Properties predicted by machine learning (not simulated directly)

LiCrGe2O6 (R-3)
functional: ML-r²SCAN
d ln M/d ln V: 0.12

GdHf2Fe6Re3 (P2_1/m)
functional: ML-r²SCAN
d ln M/d ln V: 0.75